Estimates, from a fitted model

For each compound: ML-estimated formation enthalpy [eV/atom]; ML-estimated Young modulus [GPa]; ML-estimated Debye temperature [K]
Cu3ErPr6CsS14: -1.88 80 274
CuFeW2 (Pm-3m, No. 221): 0.13 260 342
Co0.94Fe0.06As2.92 (Im-3, No. 204): -0.25 210 413
FeSeO3: -1.21 90 360
AgScBr4: -1.47 24 145
IF3: -1.33 23 174
NdGdP2: -1.71 130 330
CeSeF: -3.23 110 296
Eu0.9Sr0.1CoO2.968: -2.42 220 454
MoBi2O5: -1.58 90 276
Ag3SmBr6: -1.17 20 125
CdFe2F8: -2.49 66 342
Ni3Sb4: -0.26 130 279
RhBa2O4: -2.22 120 349
Sb0.9Bi0.1SBr: -0.49 29 162
Au2Sn3: -0.15 60 163